Surrogate-model predictions

Formula & Space group & System & Method & Remark & Result \\
\hline
alpha-Al2O3 & No. 167 & complex of a substitutional Zn impurity at the Al site and a N interstitial (Zn_{Al}–N_{i}) & surrogate HSE06 & - & pairing energy (> 0 is attractive) for neutral defects 2.55 eV \\
cubic O3Y2 & No. 206 & complex of a substitutional W impurity at the Y site and a Fe interstitial (W_{Y}–Fe_{i}) & ML-estimated HSE06 & shallow levels aren't counted & (-/2-) charge transition level above the VBM 5.3 eV \\
4H-SiC & P63mc & P on C's site next to Sn on Si's site & ML-estimated HSE06 & - & pairing energy (> 0 is attractive) for neutral defects -0.24 eV \\
wurtzite GaN & No. 186 & complex of a substitutional C impurity at the Ga site and a vanadium interstitial & ML-estimated HSE06 & - & pairing energy (> 0 is attractive) for C_{Ga}^+ + vanadium_{i}^+ → (C_{Ga}-vanadium_{i})^2+ 1.76 eV \\